Rough figures, taken from calculations and perturbed at random.

The approximate HSE06 + spin-orbit coupling result for the electron barrier from the first layer into the second of the GaAs/In<sub>0.5625</sub>Al<sub>0.0625</sub>Ga<sub>0.375</sub>P heterojunction on GaAs(001) is about 0.44 eV.
The approximate HSE06 functional places the migration barrier (in all three dimensions) for C hopping between interstitial positions in Y<sub>2</sub>O<sub>3</sub> (yttrium oxide) (Ia-3, bixbyite, 4+ charge state) at 2.53 eV.
For the cubic PbSe(100)/tetragonal PdS(001) interface, the valence offset (film less substrate) expected from approximate r2SCAN+rVV10 with HSE06 band edges is 0.55 eV.
System: S replacing Ge or Si at the interface between Si<sub>0.5</sub>Ge<sub>0.5</sub> and the Si(001) substrate (1.69×10¹⁴ per cm²) (remark: the alloy is an ordered stand-in); functional: approximate r2SCAN; segregation energy (from the interior of Si): about 0.00 eV.
For reference, the approximate r2SCAN free energy of segregation to grain boundaries for F-doped Ru at 650 K is -1.68 eV.
With exchange and correlation described by approximate HSE06, the transition level above valence band (+6/+4) for an Al atom occupying a Hf lattice site paired with a N atom occupying an O lattice site in ordered Hf<sub>0.5</sub>Zr<sub>0.5</sub>O<sub>2</sub> (Pc, an ordered alloy) (remark: the host may rearrange around Al_Hf–N_O(+6); Al_Hf–N_O(+6) may not be converged; Al_Hf–N_O(+4) has rearranged away from the named sites) is 1.1 eV.
In the case of a Hf atom occupying a Si lattice site paired with an interstitial H atom in low quartz (silica), the binding energy (positive if they attract) (between neutral defects) from approximate HSE06 is 0.30 eV.
For reference, the approximate r2SCAN upper bound on the migration barrier (in all three dimensions) for Al migration by the interstitial mechanism in Si2N2O (Cmc21, orthorhombic, charge +3) is 3.60 eV.
System: an interfacial Sn_Ge or Sn_Si defect in the Ge/Si(001) heterostructure (1.69×10¹⁴ per cm²); functional: approximate HSE06; segregation energy (from the interior of Ge): 0.0 eV.
Applied to selenium incorporated in the film on the silicon site surrounded by 6 titanium and 1 silicon atoms (site 13) in sample 8 of silicon contacted with amorphous Ti<sub>0.50</sub>Si<sub>0.50</sub>, approximate r2SCAN (VASP, unrelaxed, cutoff ev: 450, datasets: semicore, k points: 2) gives the segregation energy from the bulk as -2.5 eV.
Here the segregation energy (from the interior of Si) for an interfacial B_Ge or B_Si defect in the Ge/Si(001) heterostructure (1.69×10¹⁴ per cm²) is given by approximate r2SCAN as about -0.42 eV.
